Calculated results with some random noise added

Crystal & Space group & Case & Method & Remark & Result \\
\hline
monoclinic hafnium(IV) oxide & #14 & defect pair of Nb incorporated on the Hf sublattice and a H interstitial & approximate hybrid DFT (HSE06) & - & E(2+/+) - E_VBM 3.8 eV \\
bixbyite diindium trioxide & - & defect pair of Al incorporated on the In sublattice and W incorporated on the In sublattice & approximate hybrid DFT (HSE06) & - & association energy for Fermi level at the conduction band minimum (> 0 is attractive) -0.19 eV \\
m-zirconium(IV) oxide & - & defect pair of F incorporated on the O sublattice and Ti incorporated on the Zr sublattice & approximate hybrid DFT (HSE06) & - & association energy for Fermi level at the conduction band minimum (> 0 is attractive) 0.78 eV \\
diamond-cubic Ge & Fd-3m & C on Ge's site next to C on Ge's site & approximate hybrid DFT (HSE06) & - & E(0/-) - E_VBM 0.48 eV \\
β-gallium sesquioxide & #12 & defect pair of Fe incorporated on the Ga sublattice and In incorporated on the Ga sublattice & approximate hybrid DFT (HSE06) & - & association energy for Fermi level at the host's own trapped hole's level (> 0 is attractive) 0.04 eV \\
elemental silicon & #227 & V_{Si}-mediated C_{Si} diffusion, diamond-cubic, singly negative, unpaired electrons: 1 & approximate DFT (r2SCAN) & - & 3D migration energy barrier Em 2.35 eV \\
h-boron nitride & - & defect pair of Al incorporated on the B sublattice and C incorporated on the B sublattice & approximate hybrid DFT (HSE06) & - & association energy for Al_{B}× + C_{B}• -> (Al_{B}-C_{B})• (> 0 is attractive) 0.08 eV \\
quartz (silicon(IV) oxide) & #154 & defect pair of B incorporated on the Si sublattice and P incorporated on the Si sublattice & approximate hybrid DFT (HSE06) & the host may rearrange around B_Si–P_Si(-2) & association energy for B_{Si}′ + P_{Si}′ -> (B_{Si}-P_{Si})′′ (> 0 is attractive) -0.19 eV \\
4H-carborundum & #186 & defect pair of Ge incorporated on the Si sublattice and an O interstitial & approximate hybrid DFT (HSE06) & - & E(+/0) - E_VBM 0.43 eV \\
2H-tungsten(IV) selenide & #194 & defect pair of P incorporated on the Se sublattice and a Se monovacancy & approximate hybrid DFT (HSE06) & P_Se–v_Se(-2) has its parts in two layers & E_CBM - E(-/2-) -0.3 eV \\
cubic boron monoarsenide & - & defect pair of antisite As on the B sublattice and antisite As on the B sublattice & approximate hybrid DFT (HSE06) & - & association energy for As_{B}• + As_{B}•• -> (As_{B}-As_{B})••• (> 0 is attractive) -0.68 eV \\
tin(II) oxide & #129 & Mn interstitial migration, tetragonal, doubly positive, unpaired electrons: 5 & approximate hybrid DFT (HSE06) & - & (0 0 1) in-plane migration barrier 0.09 eV \\